Rough figures, taken from calculations and perturbed at random.

For a system consisting of ML PtSe2 in contact with IrTe2, the approximate r2SCAN+rVV10 unrelaxed W_sep is about 0.1 J m-2.
The entry for a GaZr gate on a-HfO2 (remark: a learned potential made the glass) records the approximate r2SCAN rigid work of separation as 2.3 J m-2.
Using approximate r2SCAN+rVV10, we find that the unrelaxed W_sep for ML PdSe2 in contact with Ti(10-11) (remark: the sheet didn't stay whole) is 7.16 J m-2.
Density functional theory with approximate r2SCAN+rVV10 puts the unrelaxed W_sep for ML WSSe (S side down) in contact with TiN(110) at about 1.61 J m-2.
Q: What is the approximate r2SCAN rigid work of separation for a CuRe gate on a-ZrO2 (remark: a learned potential made the glass)? A: 1.23 J m-2.
For reference, the approximate r2SCAN+rVV10 unrelaxed W_sep for ML BiOCl in contact with IrO2(110) (remark: the sheet didn't stay whole) is 1.09 J m-2.
The entry for monolayer WSe2 on Pt(111) records the approximate r2SCAN+rVV10 unrelaxed W_sep as about 0.76 J m-2.
The short answer is that the approximate r2SCAN rigid work of separation for crystalline Ti3Nb on amorphous Al2O3 with 4.5 O/nm² between them (remark: a learned potential made the glass) is about 3.5 J m-2.
If approximate r2SCAN+rVV10 is used for ML BiOI in contact with Ag(111), the resulting unrelaxed W_sep is 0.78 J m-2.
For ML MoSi2N4 in contact with Au(100), the unrelaxed W_sep at the approximate r2SCAN+rVV10 level of theory is 0.81 J m-2.
